| Crystal | Space group | Case | Method | Remark | Result |
|---|---|---|---|---|---|
| TiN(001) on a La2O3(0001) substrate | - | - | ML-r2SCAN+rVV10 with HSE06 band edges | - | electron barrier 1.27 eV |
| CrP4Zn3(010) slab | P1 | - | ML-RPBE | - | work function 4.84 eV |
| β-Ga1.75In0.25O3/β-In2O3 heterojunction, (−201) orientation, at the in-plane lattice constant of β-Al0.5In0.5GaO3 | - | - | an ML model of a dielectric-dependent hybrid+SOC | this method failed a lab check | hole barrier from the first layer into the second -0.48 eV |
| Hf(0001) on a KBr(110) substrate | - | - | ML-r2SCAN+rVV10 with HSE06 band edges | - | electron barrier 1.23 eV |
| O5SW | P4/n | - | ML-r2SCAN+D4 | - | bulk modulus 76 GPa |
| Cs2Mg2PtSn2Te9 | P42/mcm | - | ML-r2SCAN+rVV10 | - | mean lattice thermal conductivity with one isotope of each element at 300 K by the Boltzmann equation in r2SCAN 0.48 W/(m K) |
| BaO8PVW | C2/c | - | ML-r2SCAN+U and HSE06 | - | static dielectric constant 12.4 |
| Bi6C3Hf2Zr4 | I-4m2 | - | ML-r2SCAN meta-GGA | - | formation energy -0.62 eV per atom |
| LaPt2(110) (Fd-3m)/LiB3O5(100) (Pna21) | - | - | ML-r2SCAN+rVV10 with HSE06 band edges | this method failed a lab check | electron barrier 3.27 eV |
| As6BeCa2Cu3V4 | C222 | - | ML-r2SCAN meta-GGA | - | shear modulus 44.2 GPa |
| Ba2CoKO6 | P1 | - | ML-r2SCAN+U | - | shear modulus 21.4 GPa |
| GeLa3Se7Zn | Cc | at T = 300 K | ML-r2SCAN+rVV10 | - | isotopically pure lattice thermal conductivity 0.82 W/(m K) |